Task: estimate the ML-r²SCAN with HSE06 band edges result for S on Cu's site in BaCu2S2 (P21/c) (remark: further charges may be stable).
Answer: transition level above valence band (+1/0) 0.4 eV

Q: What does ML-r²SCAN with HSE06 band edges give for the hydrogen interstitial (H_i) in SrW2TeO9 (#4) (remark: further charges may be stable)?
A: The transition level above valence band (+1/0) is 3.5 eV.

Q: What does ML-HSE give for bromine substituting for selenium (BrSe) in Rb2SiSe4 (#12) (remark: further charges may be stable)?
A: The transition level above valence band (+1/0) is 1.3 eV.

Task: estimate the ML-HSE result for Br on O's site in C13H24OS2 (P21) (remark: further charges may be stable).
Answer: transition level above valence band (+1/0) 1.7 eV

Task: estimate the ML-r²SCAN+rVV10 with HSE06 band edges result for the potassium self-interstitial (K_i) in KLaP2S6 (#14) (remark: further charges may be stable).
Answer: transition level above valence band (+1/0) 3.0 eV

Task: estimate the ML-DD-RSH-CAM result for fluorine substituting for selenium (FSe) in TlPt2Se3 (#164) (remark: further charges may be stable).
Answer: transition level above valence band (+1/0) 0.3 eV

Task: estimate the ML-r²SCAN with HSE06 band edges result for an oxygen antisite on the fluorine site (OF) in Sr5P3O12F (#131) (remark: further charges may be stable).
Answer: transition level above valence band (+1/0) 0.2 eV

Task: estimate the ML-r²SCAN+rVV10 with HSE06 band edges result for Cl on Se's site in Y2Se3 (Fddd) (remark: further charges may be stable).
Answer: transition level above valence band (+1/0) 2.0 eV

Q: What does ML-HSE give for interstitial W in Mg3WN4 (Pmn21) (remark: further charges may be stable)?
A: The transition level above valence band (+1/0) is 3.4 eV.

Q: What does ML-r²SCAN with HSE06 band edges give for the hydrogen interstitial (H_i) in Cu2CdGeSe4 (#121) (remark: further charges may be stable)?
A: The transition level above valence band (+1/0) is 0.8 eV.

Q: What does ML-HSE give for silicon substituting for vanadium (Si_V) in La3BeVS7 (#173) (remark: further charges may be stable)?
A: The transition level above valence band (+1/0) is 1.0 eV.

Task: estimate the ML-r²SCAN with HSE06 band edges result for the bromine self-interstitial (Br_i) in MgAu2Br8 (#14) (remark: further charges may be stable).
Answer: transition level above valence band (+1/0) 1.1 eV